TiN(001)/ζ-Fe2N-type Mo$_2$C(101)
functional: ML-r2SCAN+rVV10
remark: this method failed a lab check
ideal work of separation: 3.00 J m-2

K(110)/C40-type TaSi$_2$(0001)
functional: ML-r2SCAN+rVV10
remark: this method failed a lab check
ideal work of separation: 0.92 J m-2

Ce(111) on BaO-ended BaSnO3(001) (cubic perovskite structure)
functional: ML-r2SCAN+rVV10
remark: this method failed a lab check
ideal work of separation: 1.09 J m-2

Co(0001)/rock salt-type HfC(001)
functional: ML-r2SCAN+rVV10
remark: this method failed a lab check
ideal work of separation: 3.04 J m-2

Fe(110)/Zr-ended orthorhombic perovskite-type CaZrO$_3$(010)
functional: ML-r2SCAN+rVV10
remark: this method failed a lab check
ideal work of separation: 1.76 J m-2

K(110)/Fe2P-type Pd$_2$Si(0001)
functional: ML-r2SCAN+rVV10
remark: this method failed a lab check
ideal work of separation: 1.25 J m-2

Pb(111)/Sr-ended orthorhombic perovskite-type SrSnO$_3$(010)
functional: ML-r2SCAN+rVV10
remark: this method failed a lab check
ideal work of separation: 0.52 J m-2

Al3Sc(111) on ZnWO4(010) (wolframite structure)
functional: ML-r2SCAN+rVV10
remark: this method failed a lab check
ideal work of separation: 1.16 J m-2

AgMg(110)/thortveitite-type Sc$_2$Si$_2$O$_7$(110)
functional: ML-r2SCAN+rVV10
remark: this method failed a lab check
ideal work of separation: 0.76 J m-2

K(110)/B-ended aluminium diboride-type NbB$_2$(0001)
functional: ML-r2SCAN+rVV10
remark: this method failed a lab check
ideal work of separation: 1.72 J m-2

CoAl(110)/X1 oxyorthosilicate-type La$_2$SiO$_5$($\bar{1}$01)
functional: ML-r2SCAN+rVV10
remark: this method failed a lab check
ideal work of separation: 1.09 J m-2

Pd(001)/Si-ended W5Si3-type Mo$_5$Si$_3$(110)
functional: ML-r2SCAN+rVV10
remark: this method failed a lab check
ideal work of separation: 4.17 J m-2

Nb(110) on NaF(110) (rock salt structure)
functional: ML-r2SCAN+rVV10
remark: this method failed a lab check
ideal work of separation: 0.83 J m-2

RuAl(110)/BaO-ended cubic perovskite-type BaZrO$_3$(001)
functional: ML-r2SCAN+rVV10
remark: this method failed a lab check
ideal work of separation: 0.87 J m-2

NiAl(110)/fluorite-type CdF$_2$(110)
functional: ML-r2SCAN+rVV10
remark: this method failed a lab check
ideal work of separation: 1.37 J m-2

Au(001) on NaF(110) (rock salt structure)
functional: ML-r2SCAN+rVV10
remark: this method failed a lab check
ideal work of separation: 0.53 J m-2

Fe(110)/TaN-ended ε-Fe2N-type Ta$_2$N(10$\bar{1}$1)
functional: ML-r2SCAN+rVV10
remark: this method failed a lab check
ideal work of separation: 3.47 J m-2

Ir(111)/BaO-ended cubic perovskite-type BaSnO$_3$(001)
functional: ML-r2SCAN+rVV10
remark: this method failed a lab check
ideal work of separation: 0.77 J m-2

Pb(001) on LaPO4(001) (monazite structure)
functional: ML-r2SCAN+rVV10
remark: this method failed a lab check
ideal work of separation: 0.36 J m-2

W(110)/C40-type TaSi$_2$(11$\bar{2}$1)
functional: ML-r2SCAN+rVV10
remark: this method failed a lab check
ideal work of separation: 4.78 J m-2

Ni(111)/Ta-ended CuAl2-type Ta$_2$B(001)
functional: ML-r2SCAN+rVV10
remark: this method failed a lab check
ideal work of separation: 5.38 J m-2

Re(0001) on HfO2(100) (polar orthorhombic hafnia structure)
functional: ML-r2SCAN+rVV10
remark: this method failed a lab check
ideal work of separation: 1.76 J m-2

Cu(111)/fluorite-type CaF$_2$(110)
functional: ML-r2SCAN+rVV10
remark: this method failed a lab check
ideal work of separation: 0.48 J m-2

Y(0001)/antifluorite-type Na$_2$O(111)
functional: ML-r2SCAN+rVV10
remark: this method failed a lab check
ideal work of separation: 0.84 J m-2